Typical ML-estimated bulk modulus of HgCo2Se4: 70 gigapascals
Typical value at room temperature, ML-estimated Youngs modulus of PrCu₂BiSO₃: 94 GPa